- Pt3Se2 (R32), (10-11) surface: ML-RPBE adsorption energy of H by RPBE 0.07 eV
- orthorhombic magnesium selenate (Cmcm), substitutional chlorine impurity at the oxygen site: ML-HSE06 (remark: further charges may be stable) transition level above valence band (+1/0) 2.79 eV
- n = 3 Ruddlesden–Popper Sr4Ti3O10: ML-HSE06 formation energy -3.25 eV per atom
- trigonal CaAlSn5 (P3): ML-r²SCAN mean linear thermal expansion at 300 K 16.5 ppm/K
- orthorhombic Sc2CdSiSe4 (Pmn2_1), substitutional nitrogen impurity at the selenium site, in the growth that favours it most: ML-r2SCAN with HSE06 band edges (remark: further charges may be stable) formation energy with Fermi level in mid gap 1.85 eV
- InAl4N5 (P21): ML-HSE06 predicted band gap 4.18 eV
- PrCuIn (P-62m): ML-r²SCAN (remark: 4f levels left out) predicted band gap 0.00 eV
- Co5Rh6Al5 (Pmma): ML-r²SCAN plasma frequency 3.56 eV
- tetragonal WSi2(001) contact on tetragonal BaTe2(112): ML-r2SCAN+rVV10 with HSE06 band edges (remark: this method failed a lab check) electron barrier 0.78 eV
- monoclinic Y5O2NSe4 (C2/m): ML-HSE06 formation energy -2.57 eV per atom
- AcFePuO6 (Cm): ML-HSE06 electronic permittivity 4.82
- orthorhombic CsP (110) surface (P2_12_12_1), from the bulk band edges: ML-HSE06 ionization potential 1.83 eV
- TaS2/1L ZrS2 junction: ML-r2SCAN+rVV10 with HSE06 band edges (remark: this method failed a lab check) electron barrier 1.03 eV
- a-(SiO2)0.844(Y2O3)0.127(Al2O3)0.029: ML-r2SCAN+rVV10 (remark: a learned potential made the glass) formation energy -3.17 eV/atom
- a-(SiO2)0.509(Ta2O5)0.212(HfO2)0.279: ML-r2SCAN with HSE06's shift (remark: a learned potential made the glass; this method failed a lab check) predicted Tauc gap 5.14 eV
- MgAl4S7 (F-43m), interstitial Al: ML-HSE06 (remark: further charges may be stable) transition level above valence band (+1/0) 3.20 eV
- As-doped Cu at 450 K: ML-r²SCAN free energy of segregation to grain boundaries -0.63 eV
- tetragonal Pd3In (I4/mcm): ML-r²SCAN plasma frequency 4.70 eV
- β-Al0.25Ga1.75O3/β-Ga2O3 on β-Al1.25Ga0.75O3(010): an ML model of a dielectric-dependent hybrid+SOC (remark: this method failed a lab check) electron barrier from the first layer into the second -0.27 eV
- Ru2B3/4H-SiC(000-1) Schottky junction: ML-r2SCAN with HSE06 band edges (remark: this method failed a lab check) electron barrier 1.02 eV
- NiAl(110) on LiTaO3(11−20) (lithium niobate structure): ML-r2SCAN+rVV10 (remark: this method failed a lab check) work of separation 1.28 J/m²
- orthorhombic Ta3NiB7 (011) surface (Cmcm): ML-r²SCAN surface energy 2.33 J/m²
- a-Si0.83Y0.13Al0.04O0.766N0.766: ML-r2SCAN+rVV10 (remark: a learned potential made the glass) formation energy -2.07 eV/atom
- trigonal Ba12Ge6Zr5TiO36 (P-3m1): ML-r²SCAN (remark: without LO-TO splitting) highest zone-center phonon frequency 823 cm⁻¹